compound, functional, specific interface energy γi [J/m2]
RuAl on AlN(000-1), ML-DFT-r2SCAN, 2.6
HfN on AlAs(001), ML-DFT-r2SCAN, 1.0
YAg on ZnO(0001), ML-DFT-r2SCAN, -5.1
TiNi₂Ga on GaAs(110), ML-DFT-r2SCAN, 0.8